- AcGaO3 [R-3c, rhombohedral], Ac-on-Ga antisite defect (AcGa): ML-hybrid DFT (HSE06) (remark: further charges may be stable) trap level Et − Ev (+/0) 0.8 eV
- LiNb4Ga4GeIr5Pd5 [P21/m, monoclinic]: ML-DFT (r2SCAN) formation enthalpy -0.6 eV/atom
- Mg4Ag3Al [P4/mmm, tetragonal]: ML-DFT (r2SCAN) shear modulus 29 GPa
- AlGaN2(010) [wurtzite (10-10)]/MoSe2(0001) interface: ML-r2SCAN+rVV10 with HSE06 band edges ΔEv (AlGaN2 relative to MoSe2) -1.3 eV
- interface of InAs1−xPx (x = 0.8125) with In0.5Ga0.5As0.875P0.125, pseudomorphic on InP(001): ML-HSE06 + spin-orbit coupling (remark: this method failed a lab check) ΔEv (InAs0.1875P0.8125 relative to In0.5Ga0.5As0.875P0.125) -0.3 eV
- La2Rh3Ga [R-3m, rhombohedral], (10-14)-oriented surface: an ML model of the study of adsorption in HSE06+D4 (starting from r2SCAN's structures) hydrogen adsorption energy E_ads at the HSE06-D4 level -0.9 eV
- GeSeS [I-42d, tetragonal]: ML-DFT (r2SCAN) ε(0) 8
- interface of In0.25Ga0.75As0.5625P0.4375 with InxAl1−xP (x = 0.1875), pseudomorphic on InP(001): ML-HSE06 + spin-orbit coupling (remark: this method failed a lab check) ΔEc (In0.1875Al0.8125P relative to In0.25Ga0.75As0.5625P0.4375) 0.1 eV
- Mg3BeS4 [R3m, rhombohedral]: ML-hybrid DFT (HSE06) optical permittivity ε_opt 4.0
- PdIn2SnSe6 [I41/amd, tetragonal]: ML-r2SCAN+rVV10 formation enthalpy -0.5 eV/atom
- LaRu2 [Fd-3m, cubic]: ML-DFT (r2SCAN) unscreened plasma frequency 4.0 eV
- Zr2MoO6 [C2/m, monoclinic]: ML-hybrid DFT (HSE06) predicted Eg 1.5 eV
- Ba3Pt2 [R-3, rhombohedral], (10-11)-oriented surface: an ML model of the study of adsorption in HSE06+D4 (starting from r2SCAN+rVV10's structures) oxygen adsorption energy E_ads at the HSE06-D4 level -1.6 eV
- ZnAl6Au17 [Immm, orthorhombic], (101)-oriented surface: ML-DFT (r2SCAN) DFT-r2SCAN adsorption energy of atomic fluorine -1.3 eV
- LuFe3(BO3)4 [P3121, trigonal]: ML-r2SCAN+U bulk elastic modulus 177 GPa
- PtTe(0001)/InSe(0001) [P-6m2] contact: ML-r2SCAN+rVV10 with HSE06 band edges (remark: this method failed a lab check) electron Schottky barrier 0.2 eV
- cubic GaN(110)/ThIr5(10-10) stack, lattice match 2: ML-r2SCAN+rVV10 (remark: this method failed a lab check) separation work 2.7 J/m^2
- KNb30W4Zn4 [P4/mmm]: ML-r2SCAN+rVV10 predicted Eg 0.0 eV
- Ta3Nb5InPd5Au2 [Cmce, orthorhombic]: ML-DFT (r2SCAN) bulk elastic modulus 184 GPa
- Mo2N on H-terminated diamond(111): ML-r2SCAN with HSE06 band edges (remark: this method failed a lab check) electron Schottky barrier 4.7 eV
- amorphous In88Mg7Ga5 oxide: ML-r2SCAN+rVV10 (remark: a learned potential made the glass) formation energy -1.8 eV/atom
- BeGaAlSe4 [I-4, tetragonal], (121)-oriented surface: ML-r2SCAN+rVV10 E_surf 0.7 J/m^2
- B6P [R-3m]: ML-r2SCAN+rVV10, quasi-harmonic to first order r²SCAN orientation-averaged coefficient of linear thermal expansion at 300 K 3 ppm/°C
- Ni3B on CdS(000-1): ML-DFT (r2SCAN) interfacial energy 1.2 J/m^2
- BaLa2O2 [P-6m2, hexagonal]: ML-DFT (r2SCAN) room-temperature resistivity 79 micro-ohm cm
- K3Rb3In3Fe3Pd2O16 [R-3m, rhombohedral]: ML-DFT (r2SCAN) hole effective mass mp* 4 m_0
- Rb2PtSe3 [C2/m, monoclinic]: ML-hybrid DFT (HSE06) predicted Eg 1.6 eV
- Os7PtGe16 [Fm-3m, cubic]: ML-DFT (r2SCAN) average linear thermal expansion coefficient at 300 K 8 ppm/°C
- Tl2AsPPtO8 [P21, monoclinic]: ML-DFT (r2SCAN) hole effective mass mp* 4 m_0
- Pd dissolved in Mo at 500 K: ML-DFT (r2SCAN) grain boundary segregation free energy -1.2 eV
- amorphous La55N45 at 2.583 g/cm³: ML-DFT (r2SCAN) (remark: a learned potential made the glass) static dielectric constant 20
- BiYO3 [Ibca], O migration by the vacancy mechanism, charge: -2, path: the easiest: ML-HSE06 on a learned potential's paths Em 0.7 eV